Rough figures, taken from calculations and perturbed at random.

With exchange and correlation described by approximate r2SCAN with HSE06 band edges, the n-type barrier height for PdSi on Si(100), with Ga segregated at the interface (remark: this method failed its lab check) is 0.42 eV.
Based on approximate r2SCAN+rVV10 with HSE06 band edges, the n-type barrier height for the HfO2(001) (baddeleyite type)–Sn(100) interface is estimated at 1.76 eV.
Entry for a TaP(001)/cubic ZnS(100) stack (remark: this method failed a lab check: a barrier's change between two metals on one substrate): approximate r2SCAN+rVV10 with HSE06 band edges n-type barrier height = 1.88 eV.
For the Li-ended γ-LiAlO2-type LiAlO2(101)–V(110) interface, we find the approximate r2SCAN+rVV10 with HSE06 band edges n-type barrier height to be 1.4 eV.
The approximate r2SCAN with HSE06 band edges value of the n-type barrier height for Lu3Si5 on GaP(100) (remark: this method failed a lab check: a barrier's change between two contacts on one III–V crystal; this method failed a lab check: a barrier's change between two nitrides or other such compounds on Si or Ge) is about 0.66 eV.
